Learned estimates of DFT results for materials that may not exist

At the ML-DFT-r2SCAN level, amorphous SiO2/HfO2 with a mixed-oxide dipole layer (50% Gd, 50% In) (remark: a learned potential made the glass; this method failed a lab check; the HfO2 is largely crystalline) shows a Vth change of -0.29 V.

According to ML-DFT-r2SCAN, amorphous SiO2/HfO2 with a mixed-oxide dipole layer (75% Sn, 25% U) (remark: a learned potential made the glass; this method failed a lab check; the HfO2 is largely crystalline) has a Vth change of -0.07 V.